Rough figures, taken from calculations and perturbed at random.

Turning to a zirconium-on-silicon substitution in α-quartz SiO$_{2}$ (P3$_{2}$21, no. 154), the approximate DFT-HSE06 transition level below conduction band (0/-1) amounts to about 0.8 eV.
Here the binding energy (positive if they attract) (between neutral defects) for a defect pair of a calcium monovacancy and a lanthanum-on-calcium substitution in cubic CaF$_{2}$ (remark: the host may rearrange around v_Ca(0)) is given by approximate DFT-HSE06 as 7.97 eV.
For the transition level above valence band (+6/+4) for a defect pair of a nitrogen-on-oxygen substitution and a gallium-on-zirconium substitution in monoclinic ZrO$_{2}$ (P2$_{1}$/c, no. 14) (remark: Ga_Zr–N_O(+6) may not be converged), the approximate DFT-HSE06 value is 0.26 eV.
Within the approximate DFT-r2SCAN approximation, the shift of the band offsets (Si0.75Ge0.25 less Si) for O in an interfacial interstitial site of the Si$_{0.75}$Ge$_{0.25}$/Si(110) heterostructure (1.19×10¹⁴ per cm²) (remark: the alloy is an ordered stand-in) takes the value -0.01 eV.
Turning to crystalline Pd on HfO$_{2}$, with 7 interfacial O atoms per nm² (remark: a learned potential made the glass), the approximate DFT-r2SCAN unrelaxed work of separation amounts to 1.60 J/m².
The approximate DFT-r2SCAN data give the free energy of segregation to grain boundaries for Sn in Cu at 650 K as about -0.6 eV.
Next is Mo0.75W0.25Te2 on GaS (remark: this method failed a lab check: barrier for holes), where approximate r2SCAN+rVV10 with HSE06 band edges puts the hole barrier from the lower sheet into the upper at -1.94 eV.
Result for substitutional Fe on the Ga or In site at the In$_{0.25}$Ga$_{0.75}$N/GaN(0001) heterointerface (2.85×10¹⁴ per cm²) (remark: a nearly equal site gives another shift), approximate DFT-HSE06 level, segregation energy (from the interior of In0.25Ga0.75N): about -0.07 eV.
The predicted hole barrier from the first layer into the second for the junction between PbTiO$_{3}$ and LaGaO$_{3}$ on a (001) PbTiO$_{3}$ substrate, using approximate dielectric-dependent hybrid + SOC, is 0.97 eV.
At the approximate DFT-HSE06 level, the binding energy (positive if they attract) (between neutral defects) for a defect pair of an oxygen monovacancy and a fluorine-on-oxygen substitution in hexagonal La$_{2}$O$_{3}$ (P$\bar{3}$m1, no. 164) (remark: a level of F_O(0) may be missing) is about -0.6 eV.
We consider a substitutional C impurity (Ge or Si site) at the Si$_{0.75}$Ge$_{0.25}$-on-Si(110) interface (1.19×10¹⁴ per cm²) (remark: the alloy is an ordered stand-in), for which the approximate DFT-HSE06 energy relative to the main interface site (in place of Si, in the interior of Si) is about 0.1 eV.
